K2RbGaP2 [Ibam], (101) slab, from the bulk band edges by ML-r2SCAN+rVV10 => CBM depth below vacuum 1.41 eV
La3RhPd2Ni3 [P-62m] by ML-r2SCAN meta-GGA => Poisson's ratio σ 0.371
Sc6Mg2CSe [P3m1] by ML-r2SCAN meta-GGA => magnetization M 0.029 Bohr magnetons per atom
LiBaMnIrO6 [F-43m] by ML-r2SCAN meta-GGA => saturation magnetization 0.029 T
Ag2ScF5 [Cmcm] by ML-r2SCAN shifted to the HSE06 gap => refractive index n (λ → ∞) 1.575
Ni3Sn3TeW2O18 [P2/c] by ML-r2SCAN+U => specific heat capacity at constant volume cV (T = 298 K) 0.379 J/(g K)
NaPaCr2CCl8F [C2/c] by ML-r2SCAN shifted to the HSE06 gap => absorption threshold for vertical transitions at α = 10 μm⁻¹ 3.09 eV
Ba2TaNb4O9 [P4/mmm] by ML-r2SCAN+rVV10 => ρ 7.59 g/cm^3
Mn(NH3)2I2 [C2/m] by ML-r2SCAN+U+rVV10 shifted to the HSE06 gap => refractive index n (λ → ∞) 1.85
Na2LiGe6 [P4] by ML-HSE06 + SOC => m*_DOS (electrons) 0.97 m₀
HfNi5P4 [Immm] by ML-r2SCAN meta-GGA => plasmonic quality factor −ε1/ε2 at 633 nm 0.04
GeAs2O6 [P-1], at 300 K by ML-r2SCAN+U => median mean free path of heat-carrying phonons 40 nm
La2ZrGe2 [Ibam] by ML-r2SCAN meta-GGA => minimum reflectance of the dip 43.7 %
Ba2OSe [Pmn21] by ML-r2SCAN+rVV10 and r2SCAN => maximum energy harvesting figure of merit 3.90 GPa
Y(SeO3)F [P21/m] by ML-r2SCAN meta-GGA => electron polaron stabilization energy 274 meV
KZnP3O9 [P-6c2] by ML-r2SCAN meta-GGA => maximum energy harvesting figure of merit 0.15 GPa
Cs2RuBr6 [Fm-3m] by ML-r2SCAN + SOC => valence-band linear Rashba/Dresselhaus spin-splitting coefficient 0.0000 eV Å
Y2PdGeGa4 [Amm2] by ML-r2SCAN meta-GGA => Poisson's ratio σ 0.269
MoFe3Al6Si2 [P4/nmm] by ML-GGA-PBEsol => FM stabilisation energy against the most favourable competing order -2 meV per magnetic atom
Zn10H10Li2O8Se2 [P21/c] by ML-HSE06 hybrid DFT => predicted Eg (with SOC) 2.96 eV
Ni3(SbO4)2 [Cmce], at 300 K by ML-r2SCAN+U => percentage contribution of tunneling to thermal conductivity 2.3
Zr5CN4 [R-3m] by ML-r2SCAN meta-GGA => universal anisotropy 0.185
MgZn2Te3 [Cc] by ML-r2SCAN meta-GGA => modulus of elasticity 52 GPa
MnZn7 [Fm-3m] by ML-r2SCAN meta-GGA => P-wave velocity VP 4.42 km/s